Predictions of a model fitted to DFT for materials that may not exist:

According to ML-HSE06, the CdNaPO4 (001) surface [Pnma] (from the bulk band edges) has an EA of 2.28 eV.